Estimates, from a fitted model

# ML-estimated melting point [kelvin]; ML-estimated thermal conductivity κ [W m⁻¹ K⁻¹]; ML-estimated average atomic volume [Å³]; ML-estimated Debye characteristic temperature [K]; ML-estimated formation enthalpy [eV/atom]
Ir(IO3)3 is 713, 2.1, 14.80, 232, -0.36
Ca₃PBr₃ is 1472, 2.1, 29.0, 280, -2.1
Li₂Hg₇P₈Br₆ is 736, 0.72, 24.4, 167, -0.44
LiSInO is 1410, 6.0, 17.06, 330, -1.6
LuCu is 1352, 43, 19.45, 250, -0.24
Rb₃DyI₆ is 925, 0.51, 47.8, 105, -1.7
Li₆As₅Au₃S₁₅ is 834, 1.2, 20.9, 218, -0.53
LiLuI₄ is 926, 0.69, 36.3, 125, -1.5
AsCl₃Gd₂ [#72] is 1307, 1.5, 26.3, 224, -2.2
ScO2 [Fm-3m] is 2158, 11, 10.21, 668, -3.2
CdCr₂F₈ is 1185, 2.2, 12.93, 360, -2.8
Mg₁₄Hf₅O₂₄ is 2407, 5.4, 10.73, 593, -3.4
TbB₄Cr is 2447, 13, 9.94, 816, -0.69
Mo11Ga10 is 1726, 20, 15.05, 429, -0.18
ReAgS4 is 1027, 2.1, 19.81, 201, -0.32
I₆Rb₃Y is 909, 0.56, 47.6, 108, -1.7
Fe₀.₁Cu₀.₉ [#225] is 1148, 73, 11.94, 333, 0.06
Lu2Si is 2073, 7.1, 23.2, 268, -0.74
Cu₁₂As₄Se₁₃ is 818, 0.76, 20.3, 177, -0.19
Br₆Sn₄Se is 595, 0.50, 30.3, 140, -0.76
Si₂AsBr₅ [#14] is 393, 1.4, 31.7, 126, -0.80
Sr₄Si₂₃ is 1214, 10, 19.29, 463, -0.18
In₂Pd₃Se₂ is 1068, 9, 19.28, 200, -0.53
In₂Co₃Se₂ is 1150, 2.2, 17.02, 283, -0.28